Compound & Symmetry & Method & Hole effective mass m$_p$* [mₑ] \\
\hline
Fe$_3$Cu$_2$As$_6$SeO$_{24}$ & R3, no. 146 & ML-r2SCAN+U & 10 \\
ThSe$_2$Cl$_2$ & C2/m, no. 12 & ML-r2SCAN+rVV10 & 1.7 \\